# Estimates from a network trained on simulations for real and hypothetical materials (not simulated directly)

amorphous aluminum silicon oxynitride (Al$_{0.71}$Si$_{0.29}$O$_{0.964}$N$_{0.454}$)
functional: ML-r2SCAN+rVV10
remark: a learned potential made the glass
Young's modulus: 171 GPa

a-Te$_{0.46}$Ta$_{0.35}$Se$_{0.19}$
functional: ML-r2SCAN+rVV10
remark: a learned potential made the glass
Young's modulus: 38.1 GPa